Estimates for ideal, clean interfaces

ML-predicted r2SCAN+rVV10 gives Pb$_2$O$_3$(10-1) (P2$_1$/c)/Sc$_2$Te$_3$(001) (Fddd) a work of separation of 1.2 J/m².
ML-predicted r2SCAN+rVV10 predicts that Hf$_3$Te$_2$(001) (I4/mmm)/SrSb$_2$O$_6$(10-12) (P-31m) (remark: this method failed a lab check: work of separation) has a work of separation of 0.5 J/m².
ML-predicted r2SCAN+rVV10 predicts that PtCoO$_2$(01-12) (R-3m)/Cr$_3$C$_2$(101) (Pnma) has a work of separation of 3.4 J/m².
ML-predicted r2SCAN+rVV10 predicts that Ca(110) (Fm-3m)/ScGe$_2$(021) (Cmcm) has a work of separation of 2.1 J/m².
ML-predicted r2SCAN+rVV10 predicts that WSi$_2$(001) (I4/mmm)/Ba$_2$ZnBi$_2$(010) (Ibam) (remark: this method failed a lab check: work of separation) has a work of separation of 1.2 J/m².
ML-predicted r2SCAN+rVV10 predicts that CrO$_2$(110) (P4$_2$/mnm)/BaAu$_2$P$_4$(011) (Fddd) (remark: this method failed a lab check: work of separation) has a work of separation of 1.3 J/m².
ML-predicted r2SCAN+rVV10 predicts that YSi(001) (Cmcm)/NaCl(110) (Fm-3m) (remark: this method failed a lab check: work of separation) has a work of separation of 0.7 J/m².
ML-predicted r2SCAN+rVV10 predicts that ScAuSn(110) (F-43m)/AlInP$_2$(100) (P-4m2) [zincblende (110)] has a work of separation of 1.5 J/m².
ML-predicted r2SCAN+rVV10 predicts that P6/mmm AlB2(10-12) on P4/nmm BaZrN2(001) (remark: this method failed a lab check: work of separation) has a work of separation of 1.4 J/m².
ML-predicted r2SCAN+rVV10 gives Nb(110) deposited on C49-type TiSi$_2$(111) (remark: this method has passed no lab check, and failed one on pairs that react) a work of separation of 3.7 J/m².
ML-predicted r2SCAN+rVV10 gives P-6m2 LiPd(0001) on Fm-3m Ir(111) a work of separation of 4.2 J/m².
ML-predicted r2SCAN+rVV10 gives Zr$_5$Te$_6$(10-11) (P-3m1)/ZnSe(110) (F-43m) (remark: this method failed a lab check: work of separation) a work of separation of 0.5 J/m².
ML-predicted r2SCAN+rVV10 predicts that PtSn$_2$(110) (Fm-3m)/TmTl(111) (Pm-3m) has a work of separation of 2 J/m².
ML-predicted r2SCAN+rVV10 predicts that WN(10-12) (P-6m2)/Sc$_2$C(10-10) (P-3m1) has a work of separation of 4.8 J/m².
ML-predicted r2SCAN+rVV10 predicts that Ni$_3$Si(110) (Pm-3m)/Sr$_3$SnO(100) (Pm-3m) has a work of separation of 2.6 J/m².
ML-predicted r2SCAN+rVV10 gives Mg$_2$PN$_3$(100) (Cmc2$_1$)/SrGa$_4$O$_7$(100) (C2/c) a work of separation of 1.9 J/m².
ML-predicted r2SCAN+rVV10 predicts that Cu$_3$Au(111) deposited on ZrC(001) (remark: this method has passed no lab check, and failed one on pairs that react) has a work of separation of 2.2 J/m².
ML-predicted r2SCAN+rVV10 gives Fm-3m Rh(110) on I41/amd Mo2N(101) a work of separation of 5.6 J/m².
ML-predicted r2SCAN+rVV10 gives F-43m AlSb(110) on Pm-3m KMnF3(100) a work of separation of 0.9 J/m².
ML-predicted r2SCAN+rVV10 gives P63/mmc Zr(0001) on P6/mmm LaCu2(10-11) a work of separation of 2.7 J/m².
ML-predicted r2SCAN+rVV10 gives Ag$_2$BaSnS$_4$(010) (I222)/Mg$_2$Si(111) (Fm-3m) a work of separation of 0.6 J/m².
ML-predicted r2SCAN+rVV10 predicts that I4/mmm Pt2Si(112) on Pnma Ir2Si(100) has a work of separation of 3.4 J/m².
ML-predicted r2SCAN+rVV10 predicts that TlCl(100) (Pm-3m)/LiAlSi(100) (F-43m) has a work of separation of 0.7 J/m².
ML-predicted r2SCAN+rVV10 predicts that YSi(001) (Cmcm)/Cu$_3$Sn(021) (Pmmn) has a work of separation of 2.1 J/m².
ML-predicted r2SCAN+rVV10 predicts that P63/mmc Co(10-10) on R-3m KLaTe2(01-12) (remark: this method failed a lab check: work of separation) has a work of separation of 1.4 J/m².
ML-predicted r2SCAN+rVV10 gives R-3m PtTe(0001) on Pm-3m ScPd3(110) a work of separation of 1.9 J/m².
ML-predicted r2SCAN+rVV10 predicts that TaIrTe$_4$(001) (Pmn2$_1$)/Au(111) (Fm-3m) has a work of separation of 0.8 J/m².
ML-predicted r2SCAN+rVV10 predicts that Si$_2$N$_2$O(110) (Cmc2$_1$)/Ca$_3$SnO(110) (Pm-3m) has a work of separation of 2.1 J/m².
ML-predicted r2SCAN+rVV10 predicts that I4/m Nb5Se4(110) on Fm-3m Rh2P(100) has a work of separation of 2.7 J/m².
ML-predicted r2SCAN+rVV10 predicts that CuPd(110) on Si3N4(0001) (α-silicon nitride structure) (remark: this method failed its lab check) has a work of separation of 1.7 J/m².
ML-predicted r2SCAN+rVV10 gives P63/mmc Lu(10-11) on P-3m1 Ta2C(0001) a work of separation of 3.6 J/m².
ML-predicted r2SCAN+rVV10 predicts that KCl(100) (Fm-3m)/SrHBr(001) (P4/nmm) has a work of separation of 0.3 J/m².